Surrogate-model predictions

Q: What does ML-predicted r2SCAN+rVV10 give for the tetragonal FePd(001)/L12 Ni3Si(100) interface?
A: The work of separation is 4.65 J m-2.

Task: estimate the ML-predicted r2SCAN+rVV10 result for the rhombohedral MgCN2(01-12)/trigonal MgBr2(0001) interface.
Answer: work of separation 0.26 J m-2

Q: What does ML-predicted r2SCAN+rVV10 give for the CsCl-type PrHg(100)/α-Pa(110) interface?
A: The work of separation is 2.58 J m-2.

Task: estimate the ML-predicted r2SCAN+rVV10 result for the hexagonal Ni3N(11-21)/orthorhombic Ca2Sn(001) interface (remark: this method failed a lab check: work of separation).
Answer: work of separation 2.25 J m-2

Q: What does ML-predicted r2SCAN+rVV10 give for the trigonal Ti6O(10-10)/CrB-type TaB(010) interface?
A: The work of separation is 4.89 J m-2.

Q: What does ML-predicted r2SCAN+rVV10 give for the bcc Li(110)/cubic TaC(100) interface?
A: The work of separation is 1.76 J m-2.

Task: estimate the ML-predicted r2SCAN+rVV10 result for Pnma Ni2Ge(101) on I4/mmm Y2BiO2(103).
Answer: work of separation 1.72 J m-2

Task: estimate the ML-predicted r2SCAN+rVV10 result for the tetragonal CuGaSe2(110)/cubic Li2Te(111) interface.
Answer: work of separation 0.35 J m-2